Predictions of a model fitted to DFT for known or invented materials

ML-r2SCAN meta-GGA run on Sr3V4Se3O19 (P2_1/m, no. 11) finished: refractive index = 1.95
ML-HSE06 hybrid DFT run on Ra2YO3Cl (P4/nmm, no. 129) finished: refractive index = 1.88
ML-r2SCAN meta-GGA run on BeCr2O4 (Pnma) finished: refractive index = 2.22
ML-r²SCAN, of the electrons alone, at long wavelengths run on NaBO2 (R-3m, no. 166) finished: refractive index = 1.521
ML-r²SCAN and HSE06 run on Y3GaO6 (yttrium gallium oxide) (Cmc2_1, no. 36) finished: refractive index = 1.91
ML-r2SCAN meta-GGA run on melilite-type Y2Be2GeO7 finished: refractive index = 1.88
ML-B3LYP, of the electrons alone, at long wavelengths run on Ca2SiS4 (I-42m, no. 121) finished: refractive index = 2.02
ML-HSE06 hybrid DFT run on SrAlO(BO3) (Pccn, no. 56) finished: refractive index = 1.593
ML-r²SCAN+U and HSE06 run on BaMn4O8 (C2/m) finished: refractive index = 2.05
ML-r²SCAN and HSE06 run on LiY2OsO6 (lithium yttrium osmium oxide) (P2_1/c, no. 14) finished: refractive index = 2.13
ML-r²SCAN and r²SCAN+rVV10 run on SbAsS3 (C2/m) finished: refractive index = 3.29
ML-HSE06 hybrid DFT run on ZnMnCr4O8 (zinc manganese chromium oxide) (F-43m, no. 216) finished: refractive index = 2.11
ML-r²SCAN, of the electrons alone, at long wavelengths run on ordered Mg1.5Zn1.5P7 (Cm, no. 8) finished: refractive index = 3.03
ML-HSE06 hybrid DFT run on TiGe3O8 (Immm, no. 71) finished: refractive index = 2.09
ML-r²SCAN+U and HSE06 run on Zn2FeP3O8 (R-3m, no. 166) finished: refractive index = 1.86
ML-HSE06 hybrid DFT run on Sr2Pr2Tl2ZnO9 (P-1, no. 2) finished: refractive index = 2.08
ML-r²SCAN, of the electrons alone, at long wavelengths run on BaLa4Ti4O15 (P-3c1) finished: refractive index = 2.33
ML-r²SCAN+U and HSE06 run on CuSc2O4 (copper scandium oxide) (Imma, no. 74) finished: refractive index = 2.05
ML-HSE06 hybrid DFT run on Ac2GeO5 (Cmc2_1, no. 36) finished: refractive index = 1.86
ML-HSE06, of the electrons alone, at long wavelengths run on BiNbO4 (P2/c) finished: refractive index = 2.36
ML-r2SCAN meta-GGA run on RbHSeO4 (P2_1/c, no. 14) finished: refractive index = 1.534
ML-HSE06 hybrid DFT run on Cs2KUBr6 (cesium potassium uranium bromide) (Fm-3m, no. 225) finished: refractive index = 1.652
ML-r2SCAN meta-GGA run on Y2(SO4)3 (R-3c, no. 167) finished: refractive index = 1.518
ML-r²SCAN, of the electrons alone, at long wavelengths run on fergusonite NdNbO4 finished: refractive index = 2.11
ML-HSE06 hybrid DFT run on KBe2F5 (potassium beryllium fluoride) (C2, no. 5) finished: refractive index = 1.360
ML-r2SCAN meta-GGA run on SrBiPO (P6_3mc, no. 186) finished: refractive index = 3.16
ML-r²SCAN+U and HSE06 run on Sc2FeSbO7 (Imma) finished: refractive index = 2.10
ML-HSE06 hybrid DFT run on YScO3 (Cm) finished: refractive index = 1.94
ML-HSE06 hybrid DFT run on BeCd2ZnSe4 (I-4) finished: refractive index = 2.46
ML-r²SCAN and r²SCAN+rVV10 run on SrAu2S2 (strontium gold sulfide) (I4_1/amd, no. 141) finished: refractive index = 2.58
ML-HSE06 hybrid DFT run on CaAg2H6 (calcium silver hydride) (P-1, no. 2) finished: refractive index = 2.56
ML-HSE06 hybrid DFT run on Ba2Zn(PO4)2 (P2_12_12_1, no. 19) finished: refractive index = 1.651